Estimated by a model fitted to DFT

compound  case  functional  result
monoclinic HfO2  complex of a vacancy left by a missing Hf atom and substitutional B on the Hf site at nearest-neighbour separation  surrogate HSE06  E_B (neutral) 1.34 eV
4H-SiC  nearest-neighbor pair of Ti replacing a Si atom and a Pd_C substitution  estimated HSE06  association energy for Pd_C(+2) + Ti_Si(0) → Pd_C–Ti_Si(+2) 0.91 eV
α-GaN  substitutional Hf on the Ga site in the first coordination shell of a single Ga interstitial  ML-HSE06  binding energy (attraction positive) for Hf_Ga(+1) + Ga_i(+3) → Hf_Ga–Ga_i(+4) -1.05 eV
low quartz (SiO2)  Hf on Si's site next to Si on O's site  surrogate HSE06  fixed-charge binding energy for Hf_Si(0) + Si_O(0) → Hf_Si–Si_O(0) 0.33 eV